ZnFe2O4 [Fd-3m] by ML-r2SCAN+U and HSE06 -> electronic part of the relative permittivity (εel) 4.78
H6 Ir1 Pr1 [R-3m, #166] by ML-r2SCAN -> r2SCAN electronic dielectric constant 6.43
Ag1 Al3 As2 Se2 [P-4m2, #115], nickel substitutional on arsenic by ML-HSE06 (remark: further charges may be stable) -> acceptor ionization energy (0/-) 0.59 eV
Al15 Ga5 In4 La48 [C2/c, #15] by ML-r2SCAN+rVV10 -> G 21.7 GPa
(Ca,Ba)Ox-inserted amorphous SiO2/HfO2 (inserted cations: 75% Ca, 25% Ba) by ML-r2SCAN (remark: a learned potential made the glass; this method failed a lab check; the HfO2 is largely crystalline) -> Vth shift -1.045 V
Bi2 Na9 O5 S1 Sb3 [P-3, #147] by ML-r2SCAN+rVV10 -> mh* 0.76 m0
a-Ge31.6Y2O66.3 by ML-r2SCAN (remark: a learned potential made the glass) -> formation energy -2.17 eV atom⁻¹
chalcopyrite MgGeAs2(110) covered by fcc Co(100) by ML-r2SCAN+rVV10 with HSE06 band edges (remark: this method failed a lab check) -> Schottky barrier height for electrons 0.69 eV
Au2 Ca1 O4 [I41/a, #88], zirconium substitutional on calcium by ML-DD-RSH-CAM (remark: further charges may be stable) -> transition level ε(+/0) measured from the VBM 3.20 eV
single-layer GaS/TaSe2 by ML-r2SCAN+rVV10 with HSE06 band edges (remark: this method failed a lab check) -> Schottky barrier height for electrons 1.95 eV
Mg2 O8 V3 [P63mc, #186] by ML-HSE06 -> electronic part of the relative permittivity (εel) 4.67
Br2 I4 Sn3 (011) [Fddd, #70] by ML-r2SCAN+rVV10 -> E_surf 0.17 J m⁻²
β-(Al0.25Ga0.75)2O3–β-Al0.5In0.25Ga1.25O3 heterointerface, strained to β-Al0.25In0.5Ga1.25O3 (010) by an ML model of a dielectric-dependent hybrid + spin-orbit coupling (remark: this method failed a lab check) -> conduction band offset Ec(β-Al0.5In0.25Ga1.25O3) − Ec(β-Al0.5Ga1.5O3) -0.17 eV
single-layer BiOCl/Mg(0001) by ML-r2SCAN+rVV10 with HSE06 band edges (remark: this method failed a lab check) -> Schottky barrier height for electrons -0.46 eV
Ni3(PO4)2·8H2O [C2/m, #12] by ML-r2SCAN+U+rVV10 and HSE06 -> electronic part of the relative permittivity (εel) 2.59
a-Hf–Y–Si–Al–O–N (23.4 at.% Hf, 9.7 at.% Y, 4.8 at.% Si, 2.4 at.% Al, 29.8 at.% O and 29.8 at.% N) by ML-r2SCAN+rVV10 (remark: a learned potential made the glass) -> modulus of elasticity 144 GPa
single-layer arsenene/Fe(110) by ML-r2SCAN+rVV10 -> unrelaxed work of separation W_sep 1.78 J m⁻²
Al0.3125Ga0.6875As/In0.0625Ga0.9375As0.4375P0.5625 on InP(001) by ML-HSE06 + spin-orbit coupling (remark: this method failed a lab check) -> valence band offset Ev(Al0.3125Ga0.6875As) − Ev(In0.0625Ga0.9375As0.4375P0.5625) -0.05 eV
single-layer antimonene/Pd(110) by ML-r2SCAN+rVV10 with HSE06 band edges (remark: this method failed a lab check) -> Schottky barrier height for electrons 1.03 eV
Ag5 Al5 O20 Pd3 Si2 [Pmm2, #25] by ML-r2SCAN (remark: without LO-TO splitting) -> ω_max(Γ) 957 1/cm
GaPO4 [P-43m], (210) surface by ML-r2SCAN -> E_surf 0.94 J m⁻²
Ca3 La4 O9 [R3, #146] by an ML model of a calculation of effective masses (r2SCAN on HSE06's structure, without spin-orbit coupling) -> average hole effective mass 3.8 m0
Ga2SbAs [P-4m2], interstitial H, in the growth that favours it most by ML-r2SCAN+rVV10 with HSE06 band edges (remark: further charges may be stable) -> ΔHf (EF = E_VBM + Eg/2) 1.90 eV
AlAs–GaAsSb (Sb content 6.25%) heterointerface, strained to InP (001) by ML-HSE06 + spin-orbit coupling (remark: this method failed a lab check) -> valence band offset Ev(AlAs) − Ev(GaAs0.9375Sb0.0625) -0.64 eV
LaGa0.75Sc0.25O3–Ba0.5Sr0.5Zr0.75Sn0.25O3 heterointerface, strained to LaYO3 (001) by an ML model of a dielectric-dependent hybrid + spin-orbit coupling (remark: this method failed a lab check) -> conduction band offset Ec(Ba0.5Sr0.5Zr0.75Sn0.25O3) − Ec(LaGa0.75Sc0.25O3) -0.39 eV
K8MnGa7O16(OH)4 [P1] by ML-GW (G₀W₀@HSE06) -> predicted band gap Eg 3.85 eV
RbYTe2 [R-3m] by ML-r2SCAN+rVV10 -> conduction-band effective mass 0.50 m0
amorphous SiO2/HfO2 with an oxide layer of 75% Gd and 25% B by ML-r2SCAN (remark: a learned potential made the glass; this method failed a lab check; the HfO2 is largely crystalline) -> Vth shift -0.365 V
As6 Ga5 La3 Si2 Te7 [C222, #21] by ML-r2SCAN+rVV10 -> G 26.6 GPa
a-GeSiTeS (atomic ratio Ge:Si:Te:S = 10:13:20:57) by ML-HSE06 (remark: a learned potential made the glass) -> predicted Eg excluding tail states 2.31 eV
Ni3Ge/ZnSe(001) interface by ML-r2SCAN -> interface energy per unit area 1.33 J m⁻²
Ca2 O6 Os1 Y1 [P21/c, #14], calcium-on-yttrium antisite by ML-HSE06 (remark: further charges may be stable) -> transition level ε(+/0) measured from the VBM 0.21 eV